Rough figures, taken from calculations and perturbed at random.

Property: solute–vacancy binding energy E_b (E_b > 0 for attraction); system: tungsten-vacancy-assisted migration of tungsten-site niobium in bcc W (Im-3m, cubic); approximate DFT (r2SCAN) value: 0.05 eV.
Approximate DFT (r2SCAN) solute–vacancy binding energy E_b (E_b > 0 for attraction) for Mo migration by the vacancy mechanism in Rh (Fm-3m, fcc, on Rh's site, paired with a vacancy of Rh): -0.1 eV.
The approximate DFT (r2SCAN) solute–vacancy binding energy E_b (E_b > 0 for attraction) for platinum-vacancy-assisted migration of platinum-site silver in fcc Pt (Fm-3m, cubic) is about 0.0 eV.
For Re migration by the vacancy mechanism in Nb (Im-3m, bcc, on Nb's site, paired with a vacancy of Nb), the solute–vacancy binding energy E_b (E_b > 0 for attraction) expected from approximate DFT (r2SCAN) is 0.2 eV.
The approximate DFT (r2SCAN) value of the solute–vacancy binding energy E_b (E_b > 0 for attraction) for iridium-vacancy-assisted migration of iridium-site vanadium in fcc Ir (Fm-3m, cubic) is -0.20 eV.
[approximate DFT (r2SCAN)] The solute–vacancy binding energy E_b (E_b > 0 for attraction) for platinum-vacancy-assisted migration of platinum-site vanadium in fcc Pt (Fm-3m, cubic) (remark: In r2SCAN the guest polarises the host, so that the supercell has 14 Bohr magnetons at the lowest form, and 4 at the saddle) is 0.17 eV.
